Surrogate-model predictions for materials that may not exist.

- InSeTi2 (space group Fm-3m), (110) face: ML-r²SCAN work function φ 3.89 eV
- Ba4In2S2Se5 (space group Pnma): ML-r2SCAN+rVV10 ΔHf -1.82 eV/atom
- CdGeLi2Se2Te2 (space group Fmm2), As_Se center: ML-r2SCAN+rVV10 with HSE06 band edges (remark: further charges may be stable) acceptor ionization energy (0/-) 0.67 eV
- AgAu2Te6 (space group P-31m), (0001) face: ML-optB86b-vdW surface energy γ 0.35 J/m^2
- amorphous W68B20P12: ML-r²SCAN (remark: a learned potential made the glass) formation energy E_f 0.11 eV/atom
- InGaTe2Se2 (space group Imm2): ML-r2SCAN+rVV10 compression modulus 26.4 GPa
- Cs3LuO8P2 (space group P21), Mg_Lu center: ML-r2SCAN with HSE06 band edges (remark: further charges may be stable) acceptor ionization energy (0/-) 1.89 eV
- Er6Mn3Ni8Ge9C (space group P3m1): ML-r²SCAN ΔHf -0.67 eV/atom
- GdNdO6Te (space group P212121): ML-PBEsol (remark: 4f levels left out) estimated band gap 3.16 eV
- amorphous ZrO2–Nb2O5 (82.4 mol% ZrO2, 17.6 mol% Nb2O5): ML-r2SCAN+rVV10 (remark: a learned potential made the glass) density ρ 5.27 g/cm^3
- amorphous Si4As10Te43Se43 (at.%): an ML model of a learned potential density ρ 4.83 g/cm^3
- Be2GeMn (space group Pm-3n): ML-r2SCAN, quasi-harmonic to first order r²SCAN orientation-averaged coefficient of linear thermal expansion at room temperature 16.2 ppm/K